Estimates for ideal, clean interfaces

lead selenide (111)/cubic zinc sulfide (111)A stack by ML-r2SCAN+rVV10 => ideal work of separation (W_sep) 0.5 J m⁻²
Cs2P3(001)/aluminum fluoride (01-12) stack by ML-r2SCAN+rVV10 => ideal work of separation (W_sep) 0.3 J m⁻²
magnesium silicon nitride (010)/calcium carbonate (10-14) stack by ML-r2SCAN+rVV10 => ideal work of separation (W_sep) 1.1 J m⁻²
Pm-3m Ti3InN(110) on I4/mmm In(110) by ML-r2SCAN+rVV10 => ideal work of separation (W_sep) 2.8 J m⁻²
titanium aluminide (101)/potassium hexachlorostannate (110) stack by ML-r2SCAN+rVV10 (remark: this method failed a lab check: work of separation) => ideal work of separation (W_sep) 1.3 J m⁻²
aluminum antimonide (111)B/hexagonal boron nitride (0001) stack by ML-r2SCAN+rVV10 => ideal work of separation (W_sep) 0.3 J m⁻²
YRh2(111)/PdCoO2(0001) stack by ML-r2SCAN+rVV10 => ideal work of separation (W_sep) 4.6 J m⁻²
YPd3(110)/lithium(110) stack by ML-r2SCAN+rVV10 => ideal work of separation (W_sep) 2.6 J m⁻²
silicon ditelluride (10-10)/triclinic HZO(101) [baddeleyite (-101)] stack by ML-r2SCAN+rVV10 (remark: this method failed a lab check: work of separation) => ideal work of separation (W_sep) 0.5 J m⁻²
lead fluorobromide (001)/silver sulfate (001) stack by ML-r2SCAN+rVV10 => ideal work of separation (W_sep) 0.4 J m⁻²
LaRu2(111)/magnesium stannide (111) stack by ML-r2SCAN+rVV10 (remark: this method failed a lab check: work of separation) => ideal work of separation (W_sep) 2.1 J m⁻²
BaAgSb(0001)/barium orthovanadate (0001) stack by ML-r2SCAN+rVV10 => ideal work of separation (W_sep) 0.7 J m⁻²
bismuth tantalate (010)/tungsten disulfide (0001) stack by ML-r2SCAN+rVV10 => ideal work of separation (W_sep) 0.3 J m⁻²
HfRu(111)/Nb4O5(201) stack by ML-r2SCAN+rVV10 => ideal work of separation (W_sep) 3 J m⁻²
germanium(100)/aluminum phosphide (100) stack by ML-r2SCAN+rVV10 => ideal work of separation (W_sep) 1.6 J m⁻²
YPd3(110)/Mo3Ge(100) stack by ML-r2SCAN+rVV10 => ideal work of separation (W_sep) 3.7 J m⁻²